- Ba₈Zn₂H [Cm, monoclinic]: ML-r²SCAN+rVV10 E_coh per atom 2.24 eV atom⁻¹
- HoGdO₃ [Pnma, orthorhombic]: ML-DFT (r2SCAN) negative ratio of transverse to axial strain 0.310
- Ba₄NiPt₃Si₄ [P-3m1, trigonal]: ML-DFT (r2SCAN) E_coh per atom 4.89 eV atom⁻¹
- CaSmIrO₆ [P-31c, trigonal]: ML-DFT (r2SCAN) ρ·λ 50.8 ×10⁻¹⁶ Ω m²
- HfWNIn [P-3m1]: ML-DFT (r2SCAN) intensity reflection coefficient at 550 nm 51.5 %
- TiGe₃O₈ [Immm, orthorhombic]: ML-DFT (r2SCAN) Fröhlich coupling constant α for holes 2.66
- VNF [P4/mmm, tetragonal]: ML-DFT (r2SCAN) E_coh per atom 5.38 eV atom⁻¹
- Cs₃Zr₂Cl₉ [Cmc2₁, orthorhombic]: ML-r²SCAN+U+rVV10 vibrational Helmholtz energy A_vib at 100 K 17.4 meV/atom